These calculated values have been blurred a little, so none is exact.

The W_sep (unrelaxed) for Mg3Mo on amorphous HfSiO4 (remark: a learned potential made the glass), according to approximate r2SCAN, is about 1.13 J m⁻².
Based on approximate r2SCAN, the W_sep (unrelaxed) for a crystalline Ag₃Ta/a-Al₂O₃ gate stack, interfacial oxygen 4.5 nm⁻² (remark: a learned potential made the glass) is estimated at 2.9 J m⁻².
The predicted W_sep (unrelaxed) for a W₃In/a-Al₂O₃ gate stack (remark: a learned potential made the glass), using approximate r2SCAN, is about 1.48 J m⁻².
Result for a largely disordered Pb₃Ti/a-Al₂O₃ gate stack, interfacial oxygen 2 nm⁻² (remark: a learned potential made the glass), approximate r2SCAN level, W_sep (unrelaxed): 1.0 J m⁻².
For In(001)/ML WSe₂, the W_ad (unrelaxed) expected from approximate r²SCAN+rVV10 is about 1.01 J m⁻².
Approximate r2SCAN | a crystalline Zr₃AlN₄/a-ZrO₂ gate stack, interfacial oxygen 4.5 nm⁻² (remark: a learned potential made the glass) | W_sep (unrelaxed) | about 5.19 J m⁻²
Method: approximate r2SCAN; property: W_sep (unrelaxed); structure: a crystalline Os₃Ta/a-Al₂O₃ gate stack (remark: a learned potential made the glass); value: 3.11 J m⁻².
Within the approximate r2SCAN approximation, the W_sep (unrelaxed) for a largely disordered AlSc/a-ZrO₂ gate stack, interfacial oxygen 4.5 nm⁻² (remark: a learned potential made the glass) takes the value about 4.03 J m⁻².
The W_ad (unrelaxed) for Os(0001)/ML α-In₂Se₃ (octahedral In down) (remark: the sheet didn't stay whole), according to approximate r²SCAN+rVV10, is about 3.28 J m⁻².
